{"formula": "non-crystalline Fe₀.₈₆Co₀.₀₈P₀.₀₆", "xc": "ML-r2SCAN meta-GGA", "remark": "a learned potential made the glass; the modulus is about 15% above a fully relaxed glass's", "E [GPa]": 148}
{"formula": "tellurium oxynitride glass (N/(N+O) = 0.3)", "xc": "ML-r2SCAN+rVV10", "remark": "a learned potential made the glass", "E [GPa]": 44.6}
{"formula": "amorphous Ga59In30Zn11 oxide", "xc": "ML-r2SCAN+rVV10", "remark": "a learned potential made the glass", "E [GPa]": 110}
{"formula": "amorphous Hf41Ga24In19Al16 oxide", "xc": "ML-r2SCAN+rVV10", "remark": "a learned potential made the glass", "E [GPa]": 130}
{"formula": "aluminum magnesium oxynitride glass (Mg/(Al+Mg) = 0.33, N/(N+O) = 0.09)", "xc": "ML-r2SCAN+rVV10", "remark": "a learned potential made the glass", "E [GPa]": 146}
{"formula": "amorphous Ni59Nb41", "xc": "ML-r2SCAN meta-GGA", "remark": "a learned potential made the glass; the modulus is about 15% above a fully relaxed glass's", "E [GPa]": 133}
{"formula": "Pb₀.₈₉Ta₀.₁₁O₁.₁₇ glass", "xc": "ML-r2SCAN+rVV10", "remark": "a learned potential made the glass", "E [GPa]": 31.8}
{"formula": "zirconium lanthanum hafnium oxynitride glass (La/(Zr+La+Hf) = 0.17, Hf/(Zr+La+Hf) = 0.15, N/(N+O) = 0.12)", "xc": "ML-r2SCAN+rVV10", "remark": "a learned potential made the glass", "E [GPa]": 128}
{"formula": "Si₀.₅₉Ga₀.₂₂Zn₀.₁₉O₁.₇ glass", "xc": "ML-r2SCAN+rVV10", "remark": "a learned potential made the glass", "E [GPa]": 68}
{"formula": "In₀.₇₇Sn₀.₁₃Si₀.₁O₁.₆₁ glass", "xc": "ML-r2SCAN+rVV10", "remark": "a learned potential made the glass", "E [GPa]": 106}
{"formula": "amorphous Ga82In18 oxynitride with 65% N", "xc": "ML-r2SCAN+rVV10", "remark": "a learned potential made the glass", "E [GPa]": 130}
{"formula": "amorphous Se21La21S44Te14", "xc": "ML-r2SCAN+rVV10", "remark": "a learned potential made the glass", "E [GPa]": 30.1}
{"formula": "Hf₀.₆₉Y₀.₂₄Al₀.₀₇O₁.₈₅ glass", "xc": "ML-r2SCAN+rVV10", "remark": "a learned potential made the glass", "E [GPa]": 141}
{"formula": "B₀.₈₄C₀.₁₆ glass (density 2.101 g/cm³)", "xc": "ML-r2SCAN+rVV10", "remark": "a learned potential made the glass", "E [GPa]": 268}
{"formula": "Zr₀.₃₈B₀.₂₆Ba₀.₂₃Ti₀.₁₃O₁.₆₄ glass", "xc": "ML-r2SCAN+rVV10", "remark": "a learned potential made the glass", "E [GPa]": 73}
{"formula": "amorphous Fe66Si19B15 oxynitride with 47% N", "xc": "ML-r2SCAN+rVV10", "remark": "a learned potential made the glass", "E [GPa]": 113}
{"formula": "Si₀.₅₁As₀.₃₃Se₀.₁₆ glass", "xc": "ML-r2SCAN+rVV10", "remark": "a learned potential made the glass", "E [GPa]": 52.0}
{"formula": "non-crystalline Zr₀.₇₂Co₀.₀₄Si₀.₂₄", "xc": "ML-r2SCAN meta-GGA", "remark": "a learned potential made the glass; the modulus is about 15% above a fully relaxed glass's", "E [GPa]": 107}
{"formula": "Ta₀.₅₁Ge₀.₂₇Al₀.₂₂O₂.₁₅ glass", "xc": "ML-r2SCAN+rVV10", "remark": "a learned potential made the glass", "E [GPa]": 85}
{"formula": "Ge₀.₁₁P₀.₁₂Te₀.₃₅Se₀.₄₂ glass", "xc": "ML-r2SCAN+rVV10", "remark": "a learned potential made the glass", "E [GPa]": 16.5}
{"formula": "amorphous Hf57Ta22Al21 oxide", "xc": "ML-r2SCAN+rVV10", "remark": "a learned potential made the glass", "E [GPa]": 139}
{"formula": "amorphous Si70N23O7 at 2.788 g/cm³", "xc": "ML-r2SCAN+rVV10", "remark": "a learned potential made the glass", "E [GPa]": 163}
{"formula": "non-crystalline Mo₀.₃₈W₀.₂₈B₀.₃₄", "xc": "ML-r2SCAN meta-GGA", "remark": "a learned potential made the glass; the modulus is about 15% above a fully relaxed glass's", "E [GPa]": 270}
{"formula": "amorphous Ti41Ge38Al21 oxide", "xc": "ML-r2SCAN+rVV10", "remark": "a learned potential made the glass", "E [GPa]": 93}
{"formula": "amorphous Si61P39 oxide", "xc": "ML-r2SCAN+rVV10", "remark": "a learned potential made the glass", "E [GPa]": 59}
{"formula": "Hf₀.₃₉Ga₀.₃₁Zn₀.₃O₁.₅₄ glass", "xc": "ML-r2SCAN+rVV10", "remark": "a learned potential made the glass", "E [GPa]": 117}
{"formula": "zirconium silicon oxynitride glass (Si/(Zr+Si) = 0.19, N/(N+O) = 0.05)", "xc": "ML-r2SCAN+rVV10", "remark": "a learned potential made the glass", "E [GPa]": 127}
{"formula": "Al₀.₅₂Se₀.₄₈ glass", "xc": "ML-r2SCAN+rVV10", "remark": "a learned potential made the glass", "E [GPa]": 50.0}
{"formula": "Ta₀.₅₄Nb₀.₁₅S₀.₃₁ glass", "xc": "ML-r2SCAN+rVV10", "remark": "a learned potential made the glass", "E [GPa]": 140}
{"formula": "non-crystalline Fe₀.₇Co₀.₁₅B₀.₁₅", "xc": "ML-r2SCAN meta-GGA", "remark": "a learned potential made the glass; the modulus is about 15% above a fully relaxed glass's", "E [GPa]": 166}
{"formula": "silicon-nitrogen-hydrogen glass (55 at.% Si, 30 at.% N and 15 at.% H, density 2.725 g/cm³)", "xc": "ML-r2SCAN+rVV10", "remark": "a learned potential made the glass", "E [GPa]": 169}
{"formula": "silicon lanthanum tantalum oxynitride glass (La/(Si+La+Ta) = 0.14, Ta/(Si+La+Ta) = 0.11, N/(N+O) = 0.35)", "xc": "ML-r2SCAN+rVV10", "remark": "a learned potential made the glass", "E [GPa]": 111}